Estimates from a network trained on simulations for real and hypothetical materials (not calculations).

Pnma Co2Si(100) on Fm-3m Ag(100) was studied in ML-r²SCAN+rVV10, where its Φ(film) − Φ(substrate) equals -0.2 eV.
Within ML-r2SCAN, RhMg6N4 (Cmcm, #63) is found to have an ε_2^inter(0.75 eV) of 7.